{"compound": "Pd2Cu", "space_group": "I4/mmm, #139", "method": "ML-r2SCAN", "ρ(300 K) [micro-ohm cm]": 5.0}
{"compound": "Co2ScGe", "space_group": "P-42_1m, #113", "method": "ML-PBEsol", "ρ(300 K) [micro-ohm cm]": 25.9}
{"compound": "Ca2Dy4Tl2Ni7", "space_group": "Pmm2, #25", "method": "ML-r2SCAN", "ρ(300 K) [micro-ohm cm]": 39.4}
{"compound": "ZrIn2H6", "space_group": "P2_1/m, #11", "method": "ML-PBEsol with spin–orbit coupling", "ρ(300 K) [micro-ohm cm]": 43.6}